ReTi on top of ZrO2, with 2 O/nm² at the interface | ML-DFT (r2SCAN) (remark: a learned potential made the glass; this method failed a lab check) | Φm,eff: 3.82 eV